Task: estimate the ML-DFT-PBEsol result for the gold silicide Au31Si12 (space group No. 150).
Answer: bulk modulus 133 GPa